Estimates for ideal, clean interfaces

{"compound": "Pm-3n V3Ge(111) on P63/mmc K3As(10-10)", "method": "ML-predicted r²SCAN+rVV10", "remark": "this method failed a lab check: work of separation", "work of separation [J/m^2]": 1.03}
{"compound": "cubic Ca(100) covered by cubic YPt2(111)", "method": "ML-predicted r²SCAN+rVV10", "work of separation [J/m^2]": 2.5}